| compound | space group | functional | remark | highest zone-center phonon frequency [cm-1] |
|---|---|---|---|---|
| AlO(SeO3)·H2O | #2 | ML-r²SCAN+U+rVV10 | without LO-TO splitting | 3775 |
| CaO2In2 | P21/m | ML-r2SCAN | without LO-TO splitting | 485 |
| Ag3C5Ti5Zr | #164 | ML-r2SCAN | without LO-TO splitting | 686 |
| RhSSn | #14 | ML-r²SCAN+rVV10 | without LO-TO splitting | 384 |
| GeS6Si2 | #14 | ML-r2SCAN | without LO-TO splitting | 583 |
| As2Ca3Mg2S2 | #160 | ML-r2SCAN | without LO-TO splitting | 345 |
| Ca2MgO6Te | #225 | ML-r2SCAN | without LO-TO splitting | 799 |
| Lu4O9Sr3 | #148 | ML-r²SCAN+rVV10 | without LO-TO splitting | 648 |
| BaCuF6 | P-1 | ML-r2SCAN | without LO-TO splitting | 603 |
| Rb2AgInF6 | P21/c | ML-r2SCAN | without LO-TO splitting | 502 |
| Al2KO5Sb | #162 | ML-r2SCAN | without LO-TO splitting | 935 |
| NaZnAlF6 | P321 | ML-r2SCAN | without LO-TO splitting | 638 |
| ClI2NY2 | #72 | ML-r²SCAN+rVV10 | without LO-TO splitting | 593 |
| AlBiTe3 | #11 | ML-r²SCAN+rVV10 | without LO-TO splitting | 364 |
| Ag3Al2O4 | #164 | ML-r2SCAN | without LO-TO splitting | 725 |
| Se5Si2Tl2 | #12 | ML-r2SCAN | without LO-TO splitting | 485 |
| LaLuO3 | Pnma | ML-PBE0 | without LO-TO splitting | 641 |
| Ag3F6V | #33 | ML-r²SCAN+U | without LO-TO splitting | 553 |
| Mg3MnO4 | #221 | ML-r2SCAN | without LO-TO splitting | 536 |
| CaNiTi2O6 | C2/c | ML-r²SCAN+U | without LO-TO splitting | 827 |
| Gd(SH)S | R-3m | ML-r²SCAN+rVV10 | without LO-TO splitting | 2149 |
| Cu2O7Ti3 | #2 | ML-r²SCAN+U | without LO-TO splitting | 813 |
| Cu2GeHgS3Te | #8 | ML-r2SCAN | without LO-TO splitting | 354 |
| F9GaSc2 | #164 | ML-r2SCAN | without LO-TO splitting | 661 |